Estimates, from a fitted model

# ML-estimated E_g [eV]; ML-estimated thermal conductivity [W/(m K)]; ML-estimated volume per atom [Å³/atom]; ML-estimated Debye temperature [K]; ML-estimated bulk modulus [gigapascals]
Cu₂AsH₁₂C₄F₅, 3.93, 1.39, 10.04, 250, 12.9
EuBeSnS4, 2.12, 1.60, 22.7, 260, 43.8
LiAl₀.₉In₀.₁Te₂, 2.65, 3.37, 29.5, 200, 31.3
CoSiTe6, 0.57, 1.46, 29.0, 190, 31.6
BeLu₂P₈O₂₄, 7.99, 2.72, 13.07, 450, 60
Sc₂Ce₅S₉Cl₃, 1.96, 1.14, 23.3, 290, 63
GdAs₀.₈P₀.₂O₄ [I4₁/amd], 6.05, 6.6, 13.22, 420, 133
Rb2Zn2Ru4O, 1.30, 7.2, 21.3, 210, 59
Zn₇Sb₁₀Se₁₈Cl₈, 1.77, 0.72, 26.3, 180, 27.0
Te₁.₂Nb₀.₈O₃, 2.18, 2.33, 15.85, 280, 49.3
BaSi₅B₂Se₁₄, 2.71, 0.93, 26.0, 190, 22.9
Zn₂Sb₂Se₇Hg₄, 1.30, 0.466, 26.6, 150, 31.6
BAsS₄, 2.67, 4.45, 21.7, 240, 17.7
Zn₁.₁Co₁.₁₇Cu₀.₇₈Sn₀.₉₆Se₄, 1.18, 2.03, 23.0, 230, 49.2
AgAl₅SeS₇, 3.45, 1.66, 21.9, 310, 48.9
AgGa3As2S2, 1.52, 1.79, 21.9, 280, 68